orthorhombic Ta$_5$B$_6$ (111) contact on cubic RuTe$_2$ (110) | ML-r2SCAN+rVV10 with HSE06 band edges (remark: this method failed a lab check) | n-SBH -0.36 eV